Approximate values from a learned model.

We ran ML-HSE06 with spin–orbit coupling on the AlAsSb (37.5% Sb)/ZnMgSe (18.75% Zn) heterojunction grown on In₀.₃₇₅Ga₀.₆₂₅As(001) (remark: this method failed a lab check) and found that its hole barrier from the first layer into the second is 1.84 eV.
When MgNi9B6Rh3 (R-3m) is calculated with ML-r2SCAN, quasi-harmonic to first order, the mean linear thermal expansion at 300 K by r2SCAN is 9.3 10⁻⁶/K.
We ran ML-r2SCAN meta-GGA on a (111)-oriented surface of marrite (AgPbAsS₃) and found that its surface energy is 0.28 J/m2.
We ran ML-DD-RSH-CAM on LiRa₆Mg₄ScS₁₂ (P1̄) and found that its estimated band gap is 4.12 eV.
We ran ML-r2SCAN with HSE06 band edges on a N self-interstitial in AlInN₂ (P4̄m2) (in the growth that favours it most) (remark: further charges may be stable) and found that its formation energy with Fermi level in mid gap is 3.66 eV.
We ran ML-r2SCAN+rVV10 on Au(111) on ThO2(110) (fluorite structure) (remark: this method failed a lab check) and found that its work of separation is 0.81 J/m².
When a TiAl(101) coating on BaO(110) is calculated with ML-r2SCAN+rVV10 (remark: this method failed a lab check), the work of separation is 1.68 J/m².
When Hf in Cu at 400 K is calculated with ML-r2SCAN meta-GGA, the free energy of segregation to grain boundaries is -0.88 eV.
When CaGa₂S₄ (Cccm) is calculated with ML-HSE06 hybrid DFT, the electronic permittivity is 5.02.
When the (101) Ba₁₂Na₂ClO₁₂F surface (I4̄2d) is calculated with ML-DFT (PBEsol), the ionization energy is 3.18 eV.
We ran ML-r2SCAN meta-GGA on HgZn₂O₃ (Fdd2) and found that its estimated band gap is 0.04 eV.
When the (311̄) LiAgHfCl₆ surface (Cm) is calculated with ML-r2SCAN meta-GGA, the surface energy is 0.15 J/m2.
When P42/n Nb3Si(100) on P63mc AlN(0001)A is calculated with ML-r2SCAN+rVV10 with HSE06 band edges (remark: this method failed a lab check), the electron barrier is 2.51 eV.
When the (11-22) surface of MoAt3 (P63/mcm) (from the bulk band edges) is calculated with ML-HSE06 hybrid DFT, the ionization energy is 5.70 eV.
When amorphous La69Sc16Zn15 oxide is calculated with ML-r2SCAN+rVV10 (remark: a learned potential made the glass), the formation energy is -3.44 eV/atom.
We ran ML-r2SCAN+rVV10 with HSE06 band edges on the Pd(100)–1L α-In₂Se₃ (octahedral In down) interface (remark: this method failed a lab check) and found that its electron barrier is -0.15 eV.
We ran ML-r2SCAN+rVV10 with HSE06 band edges on P63/mmc MoS2(0001) on P-1 HfZrO4(110) [baddeleyite (110)] and found that its valence offset (film less substrate) is 1.03 eV.
When In3GaSeS3 (Pm) is calculated with ML-r2SCAN and r2SCAN+rVV10, the static permittivity is 12.7.
We ran ML-r2SCAN meta-GGA on Ni₃IrO₅ (C2/c) and found that its estimated band gap is 0.00 eV.
When a rhombohedral NaTmS₂(0001)/rhombohedral RbLaO₂(101̄4) junction is calculated with ML-r2SCAN+rVV10 with HSE06 band edges (remark: 4f levels left out), the valence offset (film less substrate) is 0.30 eV.
We ran ML-HSE06, on the structure from r2SCAN+U on Mn2O3 (Pbcn) and found that its electronic permittivity is 6.44.
We ran ML-r2SCAN+rVV10 with HSE06 band edges on a rhombohedral NaErS₂(101̄1)/tetragonal SrTiN₂(001) junction (remark: 4f levels left out) and found that its valence offset (film less substrate) is -2.02 eV.
We ran ML-r2SCAN+rVV10 on Cmcm BaZnOS(010) on C2/m AlWO4(20-1) (remark: this method failed a lab check) and found that its work of separation is 0.49 J/m².
We ran an ML model of the study of adsorption in HSE06+D4 (starting from r2SCAN's structures) on the (001) LiInO₂ surface (Pnma) and found that its adsorption energy of H2O by HSE06+D4 is -1.01 eV.
We ran ML-r2SCAN meta-GGA on TlScSiSeS₃ (P2₁2₁2₁) and found that its shear modulus is 15.4 GPa.
We ran ML-r2SCAN meta-GGA on largely disordered PbZn on an a-ZrO₂ substrate (remark: a learned potential made the glass) and found that its unrelaxed work of separation is 0.49 J/m².
When La3Pt2In4 (C2/m) is calculated with ML-r2SCAN meta-GGA, the plasma frequency is 2.67 eV.
We ran ML-r2SCAN meta-GGA on CaMgGe₂S₃O₃ (P1) and found that its mean electron mass is 0.46 m_e.
When the (31-1) surface of Sm4TaN5 (C2/m) is calculated with ML-RPBE, the adsorption energy of N by RPBE is 0.26 eV.
When Cs₅Rb₃Br₈ (R3̄m) is calculated with ML-r2SCAN+rVV10, the mean electron mass is 0.37 m_e.
When NiAg on an a-Al₂O₃ substrate is calculated with ML-r2SCAN meta-GGA (remark: a learned potential made the glass), the unrelaxed work of separation is 0.60 J/m².
We ran an ML model of a dielectric-dependent hybrid with spin–orbit coupling on NaTaO3/CaHfO3 on NdGaO3(001) (remark: this method failed a lab check) and found that its hole barrier from the first layer into the second is -0.06 eV.